# Surrogate-model predictions for possibly hypothetical materials (not calculations)

At the ML-r2SCAN+rVV10 level, Zn(0001) bonded to N-terminated Ti3AlN(111) (antiperovskite structure) (remark: this method failed a lab check) shows a work of separation W_sep of 1.8 J m⁻².
At the ML-r2SCAN+rVV10 level, Sn(100) bonded to MgSiN2(010) (β-NaFeO2 structure) (remark: this method failed a lab check) shows a work of separation W_sep of 0.9 J m⁻².
According to ML-r2SCAN+rVV10, La(111) bonded to NaTaO3(010) (orthorhombic perovskite structure) (remark: this method failed a lab check) has a work of separation W_sep of 1.2 J m⁻².
According to ML-r2SCAN+rVV10, Bi(0001) bonded to MoO3(100) (molybdite structure) (remark: this method failed a lab check) has a work of separation W_sep of 0.4 J m⁻².
According to ML-r2SCAN+rVV10, Ga(010) bonded to LaGaO3(010) (orthorhombic perovskite structure) (remark: this method failed a lab check) has a work of separation W_sep of 2.0 J m⁻².
At the ML-r2SCAN+rVV10 level, Cd(0001) bonded to VB(101) (CrB structure) (remark: this method failed a lab check) shows a work of separation W_sep of 2.0 J m⁻².
According to ML-r2SCAN+rVV10, Pd(001) on TaN-ended Ta2N(10−11) (ε-Fe2N structure) (remark: this method failed a lab check) has a work of separation W_sep of 3.7 J m⁻².
At the ML-r2SCAN+rVV10 level, Rh(001) bonded to MoO2(−101) (tugarinovite structure) (remark: this method failed a lab check) shows a work of separation W_sep of 2.3 J m⁻².